Cs2Pb(CO3)2Cl2 (No. 141)
functional: ML-r2SCAN meta-GGA
Debye temperature T_D: 206 K

BaSn3S4 (No. 8)
functional: ML-r²SCAN+rVV10
conduction-band density-of-states effective mass: 0.69 m0

BaPr2Se4 (No. 62), 300 K
functional: ML-r²SCAN+rVV10
percentage share of four-phonon interactions in the scattering of heat-conducting phonons: 7.4

Mg3Cu2NiIn3 (No. 189)
functional: ML-r2SCAN meta-GGA
reflectivity (450 nm): 70.2 %

Ho3Mg6Ni4Pt2 (No. 29)
functional: ML-r2SCAN meta-GGA
minimum principal-axis bare plasma energy ħω_p,min: 2.57 eV

MoC2Se4 (No. 20)
functional: ML-r²SCAN+rVV10
magnetic moment: 0.000 μB per atom

NaTl3F6 (No. 2)
functional: ML-r²SCAN shifted to the HSE06 gap
direct absorption edge (α = 1 μm⁻¹): 4.15 eV

YNi4N2 (P42/mnm)
functional: ML-DFT (PBEsol)
density: 7.67 g cm⁻³

AgHg2CS4 (No. 31)
functional: ML-r2SCAN meta-GGA
estimated direct band gap deformation potential ∂E_g,dir/∂ln V: -1.45 eV

Mn2ZrS4 (No. 91)
functional: ML-r2SCAN meta-GGA
DOS effective mass m*_DOS (holes): 2.03 m0

Cr2Cu5Pd2Pt2 (Pmmm)
functional: ML-r2SCAN meta-GGA
imaginary dielectric function ε_2 (interband only) at 0.75 eV: 56

La4Sb2BiS (No. 10)
functional: ML-r²SCAN+rVV10
lowest free-carrier plasma energy: 2.96 eV

BaNbF7 (No. 11)
functional: ML-r2SCAN meta-GGA
refractive index: 1.575

Ta5Ge3 (I4/mcm), (101) surface
functional: ML-r2SCAN meta-GGA
isotropic part of the surface stress tensor (positive for tension): 2.39 N/m

Ag(001) on ScB2(10−11) (aluminium diboride structure)
functional: ML-r²SCAN+rVV10
remark: this method failed a lab check
adhesion work (no more than twice the surface energy of the metal): 2.13 J/m2

Ir5Sn6 (No. 12)
functional: ML-r2SCAN meta-GGA
minimum principal-axis bare plasma energy ħω_p,min: 2.38 eV